None of the values below was calculated or measured; each is a machine-learned estimate of what the named method would yield. Some random noise has been added.

For interstitial Li next to interstitial Ta in diamond cubic Si (Fd-3m), we find the ML-predicted HSE06 binding energy (positive if they attract) (between neutral defects) to be 0.53 eV.
Q: What is the ML-predicted r2SCAN+rVV10 relaxed separation energy per unit area for the Bi (0001)/anti-anatase-type Mo2N (100) boundary decorated with S at 1.43 monolayer coverage (remark: this method has passed no lab check, and failed one on pairs that react)? A: 0.42 J m⁻².
In ML-predicted r2SCAN, the solute segregation energy (energy with the dopant at its preferred interface site less that with it in the semiconductor) associated with N at an interstitial site at an interface site in the Ir/SiGe (110) stack (remark: an idealized interface) is about -1.5 eV.
For Ta (110) bonded to wurtzite-type AlN (11-20) with B impurities at 1.2e15 cm⁻² in between (remark: not checked against measurements), the interfacial work of separation (both surfaces relaxed, impurity retained by the one that binds it more strongly) expected from ML-predicted r2SCAN is about 2.2 J m⁻².
Our ML-predicted r2SCAN estimate of the interface segregation energy (lowest-energy interface site minus semiconductor bulk site) for a single S atom replacing Si sitting between the Be (hcp) film and the SiGe (100) surface (remark: an idealized interface) is -2.01 eV.
Q: What is the ML-predicted HSE06 binding energy of the added interstitial for diamond-cubic Ge (Fd-3m) containing an extra vanadium atom between lattice sites attached to a vacancy whose nearest neighbours include two Si (remark: all defects neutral)? A: 3.7 eV.
If you need the best-site segregation energy (interface minus semiconductor interior) for the PtGe2/Ge (100) heterointerface hosting interstitial Ag (remark: an idealized interface), ML-predicted r2SCAN gives -2.36 eV.
At the ML-predicted r2SCAN+rVV10 level, the relaxed work of adhesion for the Ir (111)/V-ended aluminium diboride-type VB2 (0001) boundary decorated with 9.3 B atoms per square nanometre (remark: this method has passed no lab check, and failed one on pairs that react) is 4.80 J m⁻².
Applied to N(O)-W(i) in cassiterite (tin(IV) oxide), ML-predicted HSE06 gives the pair binding energy (neutral pair from neutral constituents, positive if bound) as about 3.47 eV.
According to ML-predicted r2SCAN, the minimum segregation energy (interface minus semiconductor interior, at the most favourable site) for a substitutional Be atom at the buried interface of a-Hf0.6Mg0.4O1.6-covered Si (100) (remark: an idealized interface; a learned potential made the glass) equals about -1.31 eV.
Our ML-predicted r2SCAN estimate of the solute segregation energy (energy with the dopant at its preferred interface site less that with it in the semiconductor) for one Cl atom in an interstitial position at the plane of contact between W and Si (100) (remark: an idealized interface) is -3.9 eV.
For Si containing a single W interstitial attached to the Zn2V complex, ML-predicted HSE06 gives the neutral-interstitial binding energy as about 2.3 eV.
Note on Bi on a host lattice site at the interface between Pd2B (relaxed from COD 1511294) and Si (100) (remark: an idealized interface): interface segregation energy (referenced to the dopant inside the semiconductor, negative if the best interface site attracts it) with ML-predicted r2SCAN is -0.68 eV.
[ML-predicted HSE06] The binding energy (positive if they attract) (between neutral defects) for the O_Ge–Mn_i pair in zincblende SiGe (alloy in an ordered configuration) is 2.1 eV.
System: the Nb_B–Cuᵢ pair in cubic boron arsenide (F4̄3m, cubic); functional: ML-predicted HSE06; binding energy (positive if they attract) (between neutral defects): about 2.6 eV.
The work of separation after relaxation obtained with ML-predicted r2SCAN for Cr (110)/sinoite-type Si2N2O (010) with a sheet density of 7.0e14 P atoms per cm² between film and substrate (remark: not checked against measurements) is 1.16 J m⁻².
The ML-predicted HSE06 number for the E_bind (positive = bound) for neutral pair from neutral constituents of the Si(Hf)-Al(i) complex in ferroelectric orthorhombic hafnium dioxide is 2.40 eV.
The ML-predicted r2SCAN prediction for the energy of segregation (dopant at the optimal interface site minus dopant in the semiconductor) of Zn on a host lattice site at the boundary between Ge (100) and a film of Re (remark: an idealized interface) is -0.9 eV.
